Machine-learning estimates, not calculations

estimated HSE06 hybrid DFT run on baddeleyite-type HfO2, Be–Se defect pair (Be(i)–Se(O)) finished: binding energy (> 0 is attractive) for Fermi energy at mid-gap = 0.32 eV
ML-HSE06 hybrid DFT run on 4H-SiC (P63mc), F on C's site next to S on C's site finished: binding energy (> 0 is attractive) for Fermi energy at the valence band edge = -2.06 eV